A fitted model's guesses for real and hypothetical materials

rhombohedral Hf3NbC4 (space group R-3m, rhombohedral) | ML-r2SCAN meta-GGA | sunlight absorbed by an opaque piece: 52.7 %
Ba3CdTa2O9 (space group P-3m1) | ML-r2SCAN meta-GGA | refractive index: 2.09
rhombohedral BaIr6B4 (space group R-3, rhombohedral) | ML-r2SCAN meta-GGA | absorption of a small sphere in water (400 to 700 nm): 13.2 μm²/μm³
Tb21Cu7Te11OsW2 (space group Fmm2) | ML-r²SCAN+rVV10 (remark: 4f levels left out) | predicted band gap with spin-orbit coupling: 0.00 eV
BaMnZn2 (space group Pmmn) | ML-r2SCAN meta-GGA | interband ε2 (3 eV): 8.5
tetragonal Hf4AgZn (space group P4/mmm, tetragonal) | ML-r2SCAN meta-GGA | states at the Fermi level: 0.547 per eV per atom
tetragonal ScTi4Ir3W (space group P4/mmm, tetragonal) | ML-DFT (PBEsol) | density: 12.0 g/cm³
V7Ir13 (space group P-1) | ML-r2SCAN meta-GGA | volume: 13.8 Å³/atom